Predictions of a model fitted to DFT for known or invented materials (not first-principles results):

We ran ML-DFT (r2SCAN) on Au₂ZnSn [P2₁/m] and found that its reflectance at 633 nm is 78.7 %. When Mg₂AgAl₁₆ [R3m] is calculated with ML-DFT (r2SCAN), the mean interband ε″ (800–2500 nm) is 106.6. When NaZnVF6 [P-31c] is calculated with ML-r2SCAN+U, the d ln M/d ln V is 0.01. We ran ML-DFT (r2SCAN) on NaAgNpS₃ [P2₁/m] and found that its estimated min. direct gap is 0.94 eV. We ran ML-DFT (r2SCAN) on TaRuPdPt [Pmmm] and found that its universal elastic anisotropy index is 0.42. We ran ML-r2SCAN+U on Sr₄MnBi₃O₁₂ [Im3̄m] and found that its mean interband ε″ (800–2500 nm) is 4.9. When NaO₂ [Pnnm] is calculated with ML-DFT (r2SCAN), the F_vib including zero-point energy at 298 K is 14 meV/atom. When Ni₂Te₃O₈ [C2/c] (at 300 K) is calculated with ML-DFT (r2SCAN), the 50% thermal conductivity accumulation frequency is 43.9 cm^-1. We ran ML-DFT (r2SCAN) on Hf₃NbWS [Cm] and found that its interband part of Im ε(ω) at a photon energy of 1 eV is 38.2. We ran ML-DFT (r2SCAN) on Hf16Sc12ZnCo3 [P-3m1] and found that its visible light transmission (VLT) through a 10 nm film is 24.6 %. We ran ML-DFT (r2SCAN) on Ni₅CuGa₆ [Cmmm] and found that its bulk modulus divided by modulus of rigidity is 3.35. When ErCu4Pt [F-43m] is calculated with ML-DFT (r2SCAN), the LSPR quality factor −ε′/ε″ (λ = 633 nm) is 0.03. We ran ML-r2SCAN+rVV10 shifted to the HSE06 gap on W₃MoSe₈ [P6̄m2] and found that its limiting efficiency of a 0.5-micrometre-thick solar cell based on the direct absorption spectrum is 21.6 %. When HfCd₂Sn₆O₁₂ [Amm2] is calculated with ML-DD-r2SCANH with spin-orbit coupling, the DD-r2SCANH minimum direct gap minus fundamental gap is 0.219 eV. We ran ML-r2SCAN+rVV10 shifted to the HSE06 gap on Li2PbCl4 [I-42d] and found that its Δn at 589 nm is 0.032. We ran ML-r2SCAN+U on Mg6NbCrSe3O7 [R-3] and found that its E(VB) − E(VB−1) in the spin channel of the valence-band maximum is 0.035 eV. We ran ML-DFT (r2SCAN) on Ta₉Nb₅Si₂Ir₂S₁₀ [I4̄2m] and found that its figure of merit ρ_0λ is 36.4 ×10⁻¹⁶ Ω m². We ran ML-hybrid DFT (HSE06) on Mg₅ZnHg₂Se₃S₅ [P1] and found that its estimated electronic band gap E_g with SOC included is 2.54 eV. We ran ML-DFT (r2SCAN) on Cd₂Ti₄O₉F₂ [C2/m] and found that its 11 component of the elastic stiffness tensor in Voigt notation is 216 GPa. We ran ML-r2SCAN+U on FrMnAs₂O₇ [C2] and found that its E(VB) − E(VB−1) in the spin channel of the valence-band maximum is 0.576 eV. When the interface between Cd (0001) and CoSi (001) (FeSi type) is calculated with ML-r2SCAN+rVV10, the interface spacing is 2.21 Å. We ran ML-DFT (r2SCAN) on Nb₁₄MoGa [P4/mmm] and found that its N(E_F) with SOC is 1.11 per eV per atom. When Sb₁₅SnGe₁₆ [Im3̄m] is calculated with ML-HSEsol, the average volume per atom is 25.5 Å³ per atom. We ran ML-DFT (r2SCAN) on CsSc3Ru2Zn [I4/mmm] and found that its magnetic moment per atom is 0.000 μB/atom.